Machine-learning estimates, not calculations

diamond-cubic Ge, defect pair of a Li interstitial defect and a substitutional Te atom by estimated HSE06 hybrid DFT -> Eb for Te_Ge•• + Li_i• + 2 e⁻ → (Te_Ge–Li_i)• (positive means attraction) 0.06 eV
A-type La2O3, defect pair of O-site Ga and La-site Ba by estimated HSE06 hybrid DFT (remark: shallow levels aren't counted) -> (2-/-) double acceptor level above the valence band 3.43 eV
monoclinic ZrO2 (P21/c), interstitial Cl next to interstitial Li by surrogate HSE06 hybrid DFT -> Eb for n-type limit, EF = Ec (positive means attraction) 0.39 eV
zinc-blende Si0.5Ge0.5 (No. 216), defect pair of Si-site Se and Si-site B, ordered mixed crystal by estimated HSE06 hybrid DFT -> Eb for B_Si′ + Se_Si× → (B_Si–Se_Si)′ (positive means attraction) 0.12 eV
alpha-SnO, defect pair of O-site Te and Sn-site Lu by estimated HSE06 hybrid DFT (remark: shallow levels aren't counted) -> (0/+) donor level below the conduction band 0.37 eV
CaF2 (Fm-3m), B on Ca's site next to Hf on Ca's site by surrogate HSE06 hybrid DFT -> Eb for neutral pair from neutral constituents (positive means attraction) 2.11 eV
wurtzite AlN (P63mc), Ca on Al's site next to Cd on Al's site by ML-estimated HSE06 hybrid DFT -> Eb for p-type limit, EF = Ev (positive means attraction) 0.06 eV
Si2N2O (No. 36), defect pair of N-site Cl and Si-site Al by estimated HSE06 hybrid DFT (remark: shallow levels aren't counted) -> (-/+) transition level above the valence band 4.46 eV
4H-SiC (P63mc), Mg on Si's site next to S on Si's site by surrogate HSE06 hybrid DFT -> Eb for neutral pair from neutral constituents (positive means attraction) 4.58 eV
diamond cubic Si (No. 227), defect pair of a Li interstitial defect and a substitutional As atom by ML-predicted HSE06 hybrid DFT -> Eb for As_Si• + Li_i• + 2 e⁻ → (As_Si–Li_i)× (positive means attraction) 0.04 eV
beta-Ga2O3, defect pair of a vanadium interstitial defect and Ga-site Be by surrogate HSE06 hybrid DFT -> Eb for EF = Ev + Eg/2 (positive means attraction) 2.13 eV
HfO2 (Pca21), Li on Hf's site next to Nb on Hf's site by ML-estimated HSE06 hybrid DFT -> Eb for Li_Hf′′′ + Nb_Hf• → (Li_Hf–Nb_Hf)′′ (positive means attraction) 0.86 eV